Rough figures, taken from calculations and perturbed at random

crystal  space group  system  theory  remark  binding energy, neutral complex from neutral partners [eV]
3C-SiC  F-43m  complex of an Al_Si substitution and a B_Si substitution  approximate HSE06  Al_Si(0) may not be converged  0.86